These calculated values have been blurred a little, so none is exact

Task: estimate the approximate HSE06 result for substitutional Sc on the Hf site in the first coordination shell of an empty O lattice site in HfZrO4 in Pc (an ordered alloy).
Answer: thermodynamic charge transition level (+1/0) from the valence band 4.03 eV

Q: What does approximate HSE06 give for a vacancy left by a missing O atom next to substitutional Zr on the Si site in α-quartz SiO2 (remark: Zr_Si–v_O(+2) may not be converged)?
A: The ε(+2/0) referenced to the valence band edge is 3.16 eV.

Task: estimate the approximate HSE06 result for Ca replacing a Hf atom paired with N at an O site in monoclinic HfO2.
Answer: energy of the +2/+1 transition above the valence band top 1.58 eV

Q: What does approximate HSE06 give for the O_C-V_C complex in 4H-SiC in P63mc?
A: The location of ε(+1/0) above the valence band edge is 1.53 eV.

Q: What does approximate HSE06 give for F in place of one O atom next to a vacancy on the O site in hafnon (HfSiO4)?
A: The -2/-3 level, VBM-referenced is 7.35 eV.

Task: estimate the approximate HSE06 result for substitutional Si on the Ga sublattice paired with a H_i interstitial in 3C-GaP.
Answer: +2/0 thermodynamic level (from VBM) 1.02 eV

Task: estimate the approximate HSE06 result for O at an interstitial site immediately neighbouring Zr at a site normally held by Ga in monoclinic Ga2O3.
Answer: +1/-1 charge-state transition energy above the VBM 2.1 eV

Q: What does approximate HSE06 give for a vacancy on the indium site beside an Al_Ga substitution in crystalline InGaZnO4, with Ga and Zn ordered in rows (remark: the host may rearrange around Al_Ga–v_In(0); Al_Ga–v_In(-2) can rearrange into a lower defect; Al_Ga–v_In can rearrange into a lower defect)?
A: The ε(0/-2) referenced to the valence band edge is 0.98 eV.